About these data: all values are estimated by a machine-learned model of the named method and are neither calculated nor measured. Some random noise has been added.

The surrogate HSE06 functional places the binding energy (positive if they attract) (between neutral defects) for a H–Pt defect pair (H_Ge–Pt_Ge) in germanium (Ge) at 1.1 eV.
In this work, the incremental binding energy (separate cluster and interstitial minus the combined complex, all neutral) for a single Ti interstitial attached to the dopant-decorated vacancy AlV in diamond cubic Si (Fd-3m) at the surrogate HSE06 level is about 2.03 eV.
Modelling the B interstitial added to the Te2V cluster in diamond cubic Si (Fd-3m) with surrogate HSE06, one finds that the incremental binding energy (separate cluster and interstitial minus the combined complex, all neutral) is 4.38 eV.
For a complex of Sn substituting for Ge and S at an interstitial site in zinc-blende Si<sub>0.5</sub>Ge<sub>0.5</sub> (ordered arrangement of the alloy atoms), we find the surrogate HSE06 binding energy (positive if they attract) (between neutral defects) to be about 0.26 eV.
Going by surrogate HSE06, the binding energy E_b for neutral pair from neutral constituents (positive if bound) for the Cl-Hf pair (Cl_Ge–Hf_i) in diamond-cubic Ge (Fd-3m) should be about 2.03 eV.
